Rough figures, taken from calculations and perturbed at random

{"compound": "C-type Y2O3", "system": "Ca incorporated on the Y sublattice paired with H in an interstitial position", "method": "approximate HSE06", "binding energy of the complex (Ca_Y⁰ + H_i⁺¹ -> (Ca_Y–H_i)⁺¹, positive if bound) [eV]": 0.31}
{"compound": "cubic Sc2O3", "space_group": "Ia-3", "system": "Mg on Sc's site next to a vacancy of Sc", "method": "approximate HSE06", "remark": "Mg_Sc–v_Sc(-4) may not be converged", "binding energy of the complex (Mg_Sc⁻¹ + V_Sc⁻³ -> (Mg_Sc–V_Sc)⁻⁴, positive if bound) [eV]": -0.95}
{"compound": "InGaZnO4", "space_group": "No. 10", "system": "Zn-on-Ga antisite defect paired with a missing O atom, ordered arrangement of the alloy atoms", "method": "approximate HSE06", "binding energy of the complex (neutral pair from neutral constituents, positive if bound) [eV]": 2.15}
{"compound": "m-ZrO2", "system": "Ca incorporated on the Zr sublattice paired with H in an interstitial position", "method": "approximate HSE06", "remark": "the host may rearrange around Ca_Zr(0)", "binding energy of the complex (neutral pair from neutral constituents, positive if bound) [eV]": 3.94}
{"compound": "monoclinic HfO2", "space_group": "P21/c", "system": "Nb on Hf's site next to Zr on Hf's site", "method": "approximate HSE06", "binding energy of the complex (Fermi level at the host's own trapped hole's level, positive if bound) [eV]": 0.1}
{"compound": "low quartz (SiO2)", "system": "Zr incorporated on the Si sublattice paired with F in an interstitial position", "method": "approximate HSE06", "remark": "Zr_Si–F_i can rearrange into a lower defect; F_i can rearrange into a lower defect", "binding energy of the complex (Zr_Si⁰ + F_i⁰ -> (Zr_Si–F_i)⁰, positive if bound) [eV]": 0.76}
{"compound": "zinc-blende GaAs", "space_group": "No. 216", "system": "Ga-on-As antisite defect paired with N incorporated on the As sublattice", "method": "approximate HSE06", "binding energy of the complex (Ga_As⁻¹ + N_As⁰ -> (Ga_As–N_As)⁻¹, positive if bound) [eV]": 0.48}
{"compound": "4H-SiC", "system": "O incorporated on the C sublattice paired with Sc incorporated on the Si sublattice", "method": "approximate HSE06", "binding energy of the complex (O_C⁺² + Sc_Si⁻¹ -> (O_C–Sc_Si)⁺¹, positive if bound) [eV]": 2.14}
{"compound": "monoclinic Ga2O3", "system": "F incorporated on the O sublattice paired with Zn incorporated on the Ga sublattice", "method": "approximate HSE06", "binding energy of the complex (neutral pair from neutral constituents, positive if bound) [eV]": 4.14}
{"compound": "wurtzite ZnO", "system": "Cu incorporated on the Zn sublattice paired with a missing O atom", "method": "approximate HSE06", "binding energy of the complex (neutral pair from neutral constituents, positive if bound) [eV]": 0.15}
{"compound": "c-BAs", "system": "Be incorporated on the B sublattice paired with a missing As atom", "method": "approximate HSE06", "remark": "Be_B–v_As can rearrange into a lower defect; v_As(0) can rearrange into a lower defect", "binding energy of the complex (EF at midgap, positive if bound) [eV]": 1.67}
{"compound": "HfZrO4", "space_group": "Pc", "system": "Al on Hf's site next to W on Hf's site, an ordered alloy", "method": "approximate HSE06", "binding energy of the complex (neutral pair from neutral constituents, positive if bound) [eV]": 2.72}
{"compound": "corundum (Al2O3)", "system": "Hf incorporated on the Al sublattice paired with Mg incorporated on the Al sublattice", "method": "approximate HSE06", "binding energy of the complex (neutral pair from neutral constituents, positive if bound) [eV]": 6.53}
{"compound": "hexagonal La2O3", "space_group": "P-3m1", "system": "Hf on La's site next to interstitial H", "method": "approximate HSE06", "remark": "a level of Hf_La–H_i(-2) may be missing", "binding energy of the complex (EF at the CBM, positive if bound) [eV]": -0.07}
{"compound": "MgO", "space_group": "Fm-3m", "system": "Ga on Mg's site next to a vacancy of O", "method": "approximate HSE06", "binding energy of the complex (Ga_Mg⁺¹ + V_O⁺² -> (Ga_Mg–V_O)⁺³, positive if bound) [eV]": -0.81}
{"compound": "2H-MoS2", "space_group": "No. 194", "system": "missing Mo atom paired with H in an interstitial position", "method": "approximate HSE06", "binding energy of the complex (V_Mo⁻² + H_i⁰ -> (V_Mo–H_i)⁻², positive if bound) [eV]": 2.46}